Values estimated by a neural network (not first-principles results):

ML-r²SCAN+rVV10 run on CaY₇Sb₂Se₆ (Fm3̄m), (100)-oriented surface finished: specific surface energy = 0.66 J m-2
ML-r2SCAN meta-GGA run on NaTa7Nb7Co7 (Pmn21), (010) surface finished: specific surface energy = 1.10 J m-2
ML-r2SCAN meta-GGA run on Y₆Ga₃SnAs₂ (Pmma), (101)-oriented surface finished: specific surface energy = 1.06 J m-2
ML-r2SCAN meta-GGA run on Tl2SbBrCl5 (I41/amd), (110) surface finished: specific surface energy = 0.08 J m-2